ML-r²SCAN predicts that Ga4Co4La3 (space group Immm, orthorhombic) has an energy of the lowest-lying plasmon of 13.3 eV.
ML-r²SCAN gives Na2SeO4 (space group Cmcm) a maximum polar-mode LO frequency ω_LO of 955 cm-1.
ML-r²SCAN predicts that Al2Zn4Ba (space group Immm, orthorhombic) has a total DOS at the Fermi energy of 0.357 per eV per atom.
ML-r²SCAN predicts that Mg2Ni5Ba (space group Cmc2_1, orthorhombic) has a resistivity scaling figure of merit ρλ for the best axis of 18.3 ×10⁻¹⁶ Ω m².